Estimates, from a fitted model

# ML-estimated index of refraction; ML-estimated Debye θ [K]; ML-estimated forbidden gap [eV]; ML-estimated electronic dielectric constant; ML-estimated relative permittivity
NaSc2F7 1.4 460 9.3 2.1 8.0
La3Ta2N5O2 2.9 410 1.7 8 92
Zn1.002Te0.582Sb0.028O0.388 2.7 240 1.3 7.2 12.3
Ca2CeIrO6 [P21/c] 2.0 390 0.9 6.3 19.4
InBAs2H5NO9 1.7 330 4.5 2.8 6.5
Be2SiH2O5 1.6 710 8.0 2.4 5.0
K2Ni2(SeO4)3 1.7 330 3.6 2.9 6.7
Ba0.2945Sr0.38Ca0.31Mg0.0155F2 1.5 350 10.2 2.1 8.6
ZnP4N2O2F12 1.4 260 7.4 1.9 4.18
Ba2Mn0.97Al0.03Ag1.854Se2O2 2.6 210 1.2 6.6 19.2
K2Sr2Mo3O12 1.7 280 4.2 3.1 7.7
GdAgO2 2.2 260 3.6 4.7 10.9
TlGd(WS4)2 2.8 190 1.8 7.1 14.3
BaHVO4 1.8 300 3.5 3.4 10.2
Rb2CuI4(H2O)2 1.8 140 2.8 3.3 5.7
Ga2GeSe 3.5 290 1.2 11 15.3
Ag0.8Li0.2GaTe2 3.1 180 1.3 8 11.5
CsNaSeO4 1.6 250 5.1 2.5 6.5
N2H12CuF4O2 1.5 360 3.9 2.2 4.89
platinum(II) fluoride (PtF2) 2.0 220 2.6 3.8 5.9
CoBr5Cl3 2.2 120 2.1 4.6 4.44
K0.85Cs0.15AlS2O8 1.5 430 8.0 2.5 6.0
LiZnF3 1.5 460 7.8 2.1 9.4
Cs2Mn2Mo3O12 1.8 230 2.7 3.3 8.2